ML-PBE0 gives Mg on In's site in In2O3 (space group Ia-3) (remark: further charges may be stable) an acceptor ionization energy (1-/0) of 1.16 eV.
ML-DFT-HSE06 predicts that the point defect N_O in MgBr₂·H₂O (space group Pnma) (remark: further charges may be stable) has an acceptor ionization energy (1-/0) of 2.45 eV.